# Estimates from a network trained on simulations (not first-principles results)

* cubic BaCsF3 in Pm-3m, No. 221: ML-r2SCAN E_coh per atom 4.68 eV/atom
* tetragonal CdCoSe2 in I-42d, No. 122: ML-r2SCAN E_coh per atom 3.15 eV/atom
* trigonal Ge8Ir2La3Sr3 in P-3m1, No. 164: ML-r2SCAN E_coh per atom 4.68 eV/atom
* orthorhombic BaSe6Th2 in Immm, No. 71: ML-r²SCAN+rVV10 E_coh per atom 5.35 eV/atom
* tetragonal Al4Hf5Pt in P4/mmm, No. 123: ML-r2SCAN E_coh per atom 5.76 eV/atom
* tetragonal Co2Cr3Mn3Ni4 in P4/mmm, No. 123: ML-r2SCAN E_coh per atom 4.11 eV/atom
* Sr3Ru7 in Cmcm: ML-r2SCAN E_coh per atom 4.69 eV/atom
* orthorhombic AgAl2Co3Ga2La4 in Imm2, No. 44: ML-r2SCAN E_coh per atom 4.14 eV/atom
* tetragonal BeCd5In8PbSe20 in I-4, No. 82: ML-r²SCAN+rVV10 E_coh per atom 3.19 eV/atom
* tetragonal Ni2Ti3Zn in P4/mmm, No. 123: ML-r2SCAN E_coh per atom 4.43 eV/atom
* Cs4Be4SnHg3F24 in P-1: ML-r2SCAN E_coh per atom 3.85 eV/atom
* monoclinic Cu2Ir5RuTmZn3 in P21/m, No. 11: ML-r2SCAN E_coh per atom 5.14 eV/atom
* monoclinic CuIrO4 in P2/c, No. 13: ML-r2SCAN E_coh per atom 4.40 eV/atom
* monoclinic In2La3Sc4 in C2/m, No. 12: ML-r2SCAN E_coh per atom 3.89 eV/atom
* tetragonal AsB16Co9Mn2 in P-4, No. 81: ML-r2SCAN E_coh per atom 5.56 eV/atom
* Na6TiBe2V2Ge2Se14 in I-4: ML-r²SCAN+rVV10 E_coh per atom 3.75 eV/atom